Estimated by a model fitted to DFT

monoclinic HfO2 (space group P21/c), N on O's site next to interstitial K; ML-predicted HSE; binding energy (positive if they attract) (N_O(+1) + K_i(+1) → N_O–K_i(+2)) 0.07 eV
4H-SiC (space group P63mc, No. 186), Sb–vacancy defect pair (SbSi–VC); surrogate HSE; binding energy (positive if they attract) (between neutral defects) 2.97 eV
diamond cubic Si, Ag–As defect pair (AgSi–AsSi); ML-estimated HSE; binding energy (positive if they attract) (Fermi level at mid-gap) 0.84 eV
quartz-type GeO2, Si–Cu defect pair (Si(Ge)–Cu(i)); ML-predicted HSE; binding energy (positive if they attract) (Si_Ge(0) + Cu_i(-1) → Si_Ge–Cu_i(-1)) 0.36 eV
cubic ZnS, Si–W defect pair (SiS–WZn); surrogate HSE; binding energy (positive if they attract) (Si_S(0) + W_Zn(+1) → Si_S–W_Zn(+1)) 1.87 eV
hexagonal BN, B–Na defect pair (B(N)–Na(i)); ML-predicted HSE; binding energy (positive if they attract) (between neutral defects) 3.45 eV
zincblende GaAs (space group F-43m, No. 216), B–Sc defect pair (BGa–ScGa); ML-HSE; binding energy (positive if they attract) (B_Ga(0) + Sc_Ga(0) → B_Ga–Sc_Ga(0)) 0.06 eV
C (space group Fd-3m), Be on C's site next to interstitial vanadium (V, which isn't a vacancy); ML-estimated HSE; binding energy (positive if they attract) (Be_C(0) + vanadium_i(+2) → Be_C–vanadium_i(+2)) 4.41 eV
2H-WSe2 (space group P63/mmc), Ta on W's site next to interstitial Fe; surrogate HSE; binding energy (positive if they attract) (between neutral defects) 1.79 eV
β-Ga2O3 (space group C2/m), Li on Ga's site next to interstitial Cu; ML-HSE; binding energy (positive if they attract) (between neutral defects) 5.99 eV
monoclinic ZrO2 (space group P21/c, No. 14), Al–Fe defect pair (AlZr–FeZr); surrogate HSE; binding energy (positive if they attract) (Al_Zr(-1) + Fe_Zr(-1) → Al_Zr–Fe_Zr(-2)) -0.03 eV
alpha-Al2O3, Mg–Nb defect pair (MgAl–NbAl); ML-estimated HSE; binding energy (positive if they attract) (Fermi level at the valence band's top) 0.04 eV
zincite (ZnO), Cl–Mo defect pair (ClO–MoZn); ML-estimated HSE; binding energy (positive if they attract) (Cl_O(+1) + Mo_Zn(+3) → Cl_O–Mo_Zn(+4)) -1.76 eV
α-GaN, complex formed by Si substituting for Ga and a vanadium interstitial; ML-estimated HSE; binding energy (positive if they attract) (Fermi level at mid-gap) -0.86 eV
HfZrO4 (space group Pc), Y on Zr's site next to interstitial Cr, an ordered alloy; ML-HSE; binding energy (positive if they attract) (Y_Zr(-1) + Cr_i(+4) → Y_Zr–Cr_i(+3)) 0.88 eV
beta-Si3N4, Re–vacancy defect pair (ReSi–VSi); ML-predicted HSE; binding energy (positive if they attract) (Re_Si(0) + v_Si(-3) → Re_Si–v_Si(-3)) 2.45 eV
InGaZnO4 (space group P2/m), Ca on Zn's site next to Re on Ga's site, an ordered alloy; ML-estimated HSE; binding energy (positive if they attract) (Ca_Zn(0) + Re_Ga(+1) → Ca_Zn–Re_Ga(+1)) 0.12 eV
HfSiO4 (space group I41/amd), In on Si's site next to a vacancy of Hf; surrogate HSE; binding energy (positive if they attract) (In_Si(-1) + v_Hf(-2) → In_Si–v_Hf(-3)) 0.48 eV
bixbyite In2O3 (space group Ia-3), P on In's site next to Zr on In's site; ML-predicted HSE; binding energy (positive if they attract) (Fermi level at mid-gap) -0.23 eV
cubic Y2O3 (space group Ia-3, No. 206), Cl–Ti defect pair (ClO–TiY); ML-predicted HSE; binding energy (positive if they attract) (Cl_O(+2) + Ti_Y(+2) → Cl_O–Ti_Y(+4)) 0.2 eV
wurtzite AlN, Ag–Be defect pair (AgAl–BeAl); ML-predicted HSE; binding energy (positive if they attract) (Ag_Al(0) + Be_Al(0) → Ag_Al–Be_Al(0)) 0.48 eV
diamond-cubic Ge (space group Fd-3m, No. 227), K–K defect pair (K(i)–K(i)); surrogate HSE; binding energy (positive if they attract) (K_i(+1) + K_i(+1) → K_i–K_i(+2)) -0.15 eV
rutile TiO2 (space group P42/mnm), Be on Ti's site next to La on Ti's site; ML-estimated HSE; binding energy (positive if they attract) (Be_Ti(0) + La_Ti(0) → Be_Ti–La_Ti(0)) 1.27 eV
sinoite (Si2N2O), Ga–K defect pair (Ga(O)–K(i)); surrogate HSE; binding energy (positive if they attract) (Fermi level at mid-gap) 1.55 eV
cubic ZnTe, Al–Y defect pair (AlZn–YZn); ML-predicted HSE; binding energy (positive if they attract) (Al_Zn(+1) + Y_Zn(+1) → Al_Zn–Y_Zn(+2)) -0.18 eV
zinc-blende InP (space group F-43m), Li on In's site next to interstitial Li; ML-predicted HSE; binding energy (positive if they attract) (Li_In(-1) + Li_i(+1) → Li_In–Li_i(0)) 0.65 eV
quartz (SiO2) (space group P3221, No. 154), vacancy–H defect pair (V(Si)–H(i)); surrogate HSE; binding energy (positive if they attract) (v_Si(-1) + H_i(+1) → v_Si–H_i(0)) 3.61 eV
CuAu-type In0.5Ga0.5As, Te–Ti defect pair (TeAs–TiGa), an ordered alloy; ML-predicted HSE; binding energy (positive if they attract) (Te_As(+1) + Ti_Ga(+1) → Te_As–Ti_Ga(+2)) -0.34 eV